Properties predicted by machine learning for possibly hypothetical materials.

Calculations on TaWC (#129) with ML-r2SCAN+rVV10 yield a direction-averaged coefficient of linear thermal expansion (CLTE) at room temperature of 4.8 ×10⁻⁶ K⁻¹.
Calculations on Os3Ge7 (#229) with ML-r²SCAN yield a ΔE_f of 0.03 eV per atom.
Calculations on the (102) face of GaTa3N6 (#141) with ML-r²SCAN yield a surface energy per unit area of 1.19 J m-2.
Calculations on NpSBr3 (C2/m) with ML-r2SCAN+rVV10 yield a valence-band hole effective mass of 9.6 mₑ.
With ML-r2SCAN+rVV10, we obtain for the Fe–In exchange defect in In7FeP8 (#216) (charge: 0) a site-exchange energy for two neighboring atoms of 1.35 eV.
With an ML model of a dielectric-dependent hybrid with spin–orbit coupling, we obtain for the Ba0.5Sr0.5Ti0.5Ge0.5O3/BaSn0.25Ti0.75O3 heterojunction, pseudomorphic on SrTiO3(001) (remark: this method failed a lab check) a VBO (Ba0.5Sr0.5Ti0.5Ge0.5O3 relative to BaSn0.25Ti0.75O3) of 0.11 eV.
Calculations on Co(Cd) in cadmium silicon arsenide (#122) (in the growth that favours it most) with ML-r2SCAN with HSE06 band edges (remark: further charges may be stable) yield a formation energy with the Fermi level at midgap of 1.28 eV.
Calculations on GaZn on amorphous Al2O3 with ML-r²SCAN (remark: a learned potential made the glass; this method failed a lab check) yield a metal gate effective work function of 3.88 eV.
With an ML model of a dielectric-dependent hybrid with spin–orbit coupling, we obtain for the β-Al0.5Ga1.5O3/β-Al0.25In0.25Ga1.5O3 heterojunction, pseudomorphic on β-Al0.25Ga1.75O3(001) (remark: this method failed a lab check) a VBO (β-Al0.5Ga1.5O3 relative to β-Al0.25In0.25Ga1.5O3) of 0.00 eV.
With ML-r2SCAN+rVV10, we obtain for Fm-3m Mg2Si(111) on Pm-3m ScPt(110) (remark: this method failed a lab check) an ideal work of separation (W_sep) of 1.59 J m-2.
Calculations on Mn4Ga3Ni9Hg3 (R32) with ML-r²SCAN yield a plasma frequency of 4.72 eV.
With ML-r²SCAN, we obtain for Vac(C)^{0} in Sc2TiTaC4 (#187) (C-rich) an E_f of -0.25 eV.
Calculations on Cs2NiTe2 (#55) with ML-HSE yield an estimated E_g of 1.72 eV.
Calculations on Ca3Hf2MgS8 (P1) with ML-HSE yield a high-frequency dielectric constant of 5.63.
With ML-r2SCAN with HSE06 band edges, we obtain for the Pt2Si/AlGaN2(0001) interface (remark: this method failed a lab check) a barrier height Φ_Bn of 1.88 eV.
With ML-HSE06 with spin–orbit coupling, we obtain for the In0.1875Al0.8125As/Al0.0625Ga0.9375Sb heterojunction, pseudomorphic on InP(001) (remark: this method failed a lab check) a CBO (Al0.0625Ga0.9375Sb relative to In0.1875Al0.8125As) of 0.15 eV.